Approximate values from a learned model for known or invented materials (not simulated directly).

According to ML-r2SCAN shifted to the HSE06 gap+SOC, RbK2Br3 in No. 164 has a refractive index at 589 nm (along c) of 1.63.
According to ML-r2SCAN+rVV10, CdGa2SnAsO3 in No. 3 has a mean sound speed of 2.54 km/s.